Estimates, from a fitted model

# ML-estimated volume per atom [Å³ per atom]; ML-estimated bulk modulus [GPa]
thulium trihydride is 9.09 90
CeVGe is 21.1 72
Yb8Pb7O19 is 15.62 80
BiCr2PrSe6 is 23.0 64
Cs3TeBr5 is 40.8 11
CsB3S5 is 22.8 18
Ba3LiBe3Sc3O9F4 (R3m) is 12.85 90
ErMo2CuO8 is 13.64 90
HfK2O8P2 (P2_12_12_1) is 14.58 48
Cr2Se is 15.17 90
CsTeAs2O7 is 16.65 36
NaEuH4 is 13.25 24
Cs2Ag4S3 (C2/m) is 25.9 33
ZrC3H9Se2F5 is 11.80 12
HgBr2O6 is 15.85 22
CuH10C5 is 8.81 11
Cd3CuGeN4 (Pnna) is 14.07 120
BTe is 21.2 38
Ga4Fe2S9 is 20.2 44
Ca3MoO6 (P2_1/c) is 12.80 130
Ca5As3I is 27.1 45
FeAsH6O2 is 10.48 20
LaMn5 is 17.05 70
Na3InPCO7 is 12.44 59
EuAu2Ga2 is 20.7 80
K3Yb2VS7 is 25.1 36
strontium monohydride is 22.5 29
SrAl2Pt4 (Cmcm) is 17.54 150
KNa3H6AsO7 is 11.25 32
Br3CuRb is 29.4 15
CsMgAlP2O8 is 14.89 49
Se4As2SO2F12 is 17.21 12